ML estimates for possibly hypothetical materials (not first-principles results)

Zn5Si3 (space group I4/mcm); ML-r2SCAN; mean linear thermal expansion at 300 K: 19 ppm/K